Estimates for ideal, clean interfaces

Calculations on the cubic TiC (100)/cubic ErNiSb (110) interface with surrogate r2SCAN+rVV10 (remark: this method failed a lab check: work of separation) yield a work of interfacial separation of 2 J/m^2.

With surrogate r2SCAN+rVV10, we obtain for the orthorhombic SrRuO₃ (010)/cubic LuS (100) interface a work of interfacial separation of 4.3 J/m^2.

Calculations on the tetragonal Pb₂ZrTiO₆ (110) [perovskite (100)]/rhombohedral CuInO₂ (01-12) interface with surrogate r2SCAN+rVV10 yield a work of interfacial separation of 1.1 J/m^2.

With surrogate r2SCAN+rVV10, we obtain for the cubic Y₂C₃ (100)/cubic ZnAl₂O₄ (100) interface (remark: this method failed a lab check: work of separation) a work of interfacial separation of 2.8 J/m^2.

Calculations on Cd (0001) deposited on TiAl-terminated Ti₃AlC (111) with surrogate r2SCAN+rVV10 (remark: this method has passed no lab check, and failed one on pairs that react) yield a work of separation (WoS) of 2.2 J/m^2.

With surrogate r2SCAN+rVV10, we obtain for the orthorhombic ScAlO₃ (001)/hexagonal CaAgAs (10-10) interface a work of interfacial separation of 1.1 J/m^2.

Calculations on the hexagonal Ti₃SiC₂ (0001)/orthorhombic Ti₆Ge₅ (110) interface with surrogate r2SCAN+rVV10 yield a work of interfacial separation of 4.1 J/m^2.

With surrogate r2SCAN+rVV10, we obtain for Tl(0001) on AlF3(01−12) (rhombohedral trifluoride structure) (remark: this method failed a lab check: a work of adhesion's change between two substrates) a work of separation (WoS) of 0.3 J/m^2.